amorphous Ge51Ga21Se28 by ML-r2SCAN with HSE06's shift (remark: a learned potential made the glass; this method failed a lab check) → predicted Tauc bandgap Eg 0.7 eV
amorphous Ge0.45Te0.32Sb0.23 by ML-r2SCAN+rVV10 (remark: a learned potential made the glass) → dens. 5.6 g/cm^3
Ir(110)/1L-Bi2Se3 by ML-r2SCAN+rVV10 → unrelaxed W_sep 3.4 J m⁻²
amorphous Al0.83Si0.09K0.08Ox by ML-r2SCAN+rVV10 (remark: a learned potential made the glass) → energy of formation ΔEf -3.1 eV/atom
Lu3Co2Ga3 [Cmcm, no. 63] by ML-HSE06 → predicted E_gap 0.0 eV
amorphous Zr56Sr36Hf8 oxide by ML-r2SCAN+rVV10 (remark: a learned potential made the glass) → Young's modulus 96 GPa
KWSbO6 [P4122, no. 91], temperature: 300 by ML-r2SCAN → κL (avg., isotopically pure, 300 K, r2SCAN-BTE) 1.8 W/(m K)
amorphous Si0.67Al0.18B0.15O1.84 by ML-r2SCAN with HSE06's shift (remark: a learned potential made the glass; this method failed a lab check) → predicted Tauc bandgap Eg 7.3 eV
BiIn2AsS2 [P3m1, no. 156] by ML-HSE06 → predicted E_gap 0.4 eV
Al4BiSb3 [P1, no. 1] by ML-r2SCANh → εs 12
elemental bismuth (Bi) [C2/m, no. 12], Rh at infinite dilution by ML-r2SCAN+rVV10 → solution enthalpy referenced to the pure solute element 0.7 eV
GaSb/In0.125Al0.875As0.1875Sb0.8125 grown on GaSb(001) by ML-HSE06 with spin–orbit coupling (remark: this method failed a lab check) → Ec(second layer) - Ec(first layer) 0.4 eV
AlFeGa6 [C2/m, no. 12], (001) surface by an ML model of the study of adsorption in HSE06+D4 (starting from r2SCAN's structures) → S adsorption energy (HSE06+D4) -1.3 eV
LuNi [Pm-3m], (211) surface by ML-r2SCAN → γ_surf 1.5 J m⁻²
amorphous silicon scandium titanium oxynitride (Si0.71Sc0.15Ti0.14O1.757N0.112) by an ML model of a learned potential → dens. 2.6 g/cm^3
Ba11InP9 [Iba2, no. 45] by ML-r2SCAN+rVV10 → predicted E_gap 1.3 eV
HgSbP [Pna21, no. 33], (201) surface by ML-r2SCAN+rVV10 → γ_surf 0.5 J m⁻²
Lu3ZnAs3 [P4/mmm, no. 123], (101) surface by ML-RPBE → adsorption energy of atomic nitrogen at the GGA-RPBE level -0.5 eV
Td-WTe2/1L-SnS2 by ML-r2SCAN+rVV10 → unrelaxed W_sep 0.2 J m⁻²
Mg3La on top of AlGaSb2(001) by ML-r2SCAN → interfacial energy σ -0.7 J m⁻²
InAl2Ge28 [P1, no. 1] by ML-r2SCAN → formation enthalpy 0.0 eV/atom
Ir(001)/V-terminated V3Si(001) stack by ML-r2SCAN+rVV10 (remark: this method failed a lab check) → ideal work of separation (W_sep) 5.9 J m⁻²
La2Pd6AlB [R-3m] by ML-r2SCAN → formation enthalpy -0.8 eV/atom
NiGe2 [Fddd], Ge migration by the vacancy mechanism, path: the easiest by ML-r2SCAN on a learned potential's paths → activation energy for migration 0.3 eV
Sc2SnLa [R-3m, no. 166], (10-14) surface by ML-r2SCAN → workfunction 3.2 eV
gallium monophosphide (GaP) [P63mc, no. 186], point defect Si_Ga by ML-HSE06 (remark: further charges may be stable) → (1+/0) charge transition level above the VBM 2.1 eV
crystalline Ir3Tc gate on ZrO2 by ML-r2SCAN (remark: a learned potential made the glass; this method failed a lab check) → effective metal work function 4.8 eV
Ga11NiTe4S12 [P21/m, no. 11] by ML-HSE06 → predicted E_gap 1.6 eV
amorphous SiO2/HfO2 with an oxide layer of 75% In and 25% Th by ML-r2SCAN (remark: a learned potential made the glass; this method failed a lab check; the HfO2 is largely crystalline) → gate threshold voltage shift -0.16 V
CsRbCa2HfNb2O10 [P21] by ML-r2SCAN → G 38 GPa
crystalline HfIrC2 gate on HfO2 by ML-r2SCAN (remark: a learned potential made the glass) → rigid work of separation 2.2 J m⁻²
NdGaCuSbRh [P1, no. 1] by ML-r2SCAN → formation enthalpy -0.7 eV/atom